Learned estimates of DFT results (not calculations).

formula & space group & system & functional & defect formation energy E$_{form}$ of a closely spaced antisite pair [eV] \\
\hline
Ta$_3$Al & Pm$\bar{3}$n & (Al_Ta + Ta_Al) defect complex, charge: 0 & ML-r2SCAN & -0.06 \\
SrLaMgZn & F-43m & Sr and La on each other's sites, charge: 0 & ML-r2SCAN & -0.05 \\